These calculated values have been blurred a little, so none is exact

1. baddeleyite (ZrO₂), Cl–Y complex (Cl_{O}–Y_{Zr}): approximate HSE06 (remark: the host may rearrange around Cl_O–Y_Zr(+2)) (4+/2+) defect level above the top of the valence band 0.45 eV
2. wurtzite BeO (#186), F–H complex (F_{O}–Hᵢ): approximate HSE06 Eb ((F_{O}-Hᵢ)′′ formed from F_{O}′ + Hᵢ′, > 0 is attractive) 0 eV
3. zinc-blende InP, Cd–Cd complex (Cd_{In}–Cd_{In}): approximate HSE06 (1-/2-) defect level below the bottom of the conduction band 0.99 eV
4. diamond cubic Si, In-vacancy complex (In_{Si}–Va_{Si}): approximate HSE06 Eb ((In_{Si}-Va_{Si})′′ formed from In_{Si}′ + Va_{Si}′, > 0 is attractive) 1.36 eV
5. alpha-Al₂O₃ (#167), La–O complex (La_{Al}–Oᵢ): approximate HSE06 (2+/1+) defect level below the bottom of the conduction band 8.42 eV
6. 2H-WSe₂, P–Ta complex (P_{Se}–Ta_{W}): approximate HSE06 (1-/2-) defect level above the top of the valence band 1.28 eV
7. wurtzite AlN (#186), diffusion of the Zr_{Al}-Va_{Al} complex, -2 charge state: approximate HSE06 3D migration barrier 3.07 eV
8. zinc-blende GaAs, Se–Te complex (Se_{As}–Te_{As}): approximate HSE06 Eb ((Se_{As}-Te_{As})•• formed from Se_{As}• + Te_{As}•, > 0 is attractive) -0.19 eV